Output of a DFT surrogate for known or invented materials

[ML-DFT (r2SCAN)] Cs2NaAcF6 (space group Fm-3m, cubic): energy offset between the first and second valence bands = 0.000 eV
[ML-r2SCAN shifted to the HSE06 gap with spin–orbit coupling] Rb6U2Cr4O21 (space group P4/mmm): zero-frequency electronic refractive index = 1.84
[ML-DFT (r2SCAN)] Zr3Ni2CuZn3 (space group P-62m, hexagonal): Poisson's ratio = 0.322
[ML-r2SCAN+rVV10] cubic Na (100) on top of monoclinic Pt6Si5 (001): minimum interfacial distance = 2.81 Å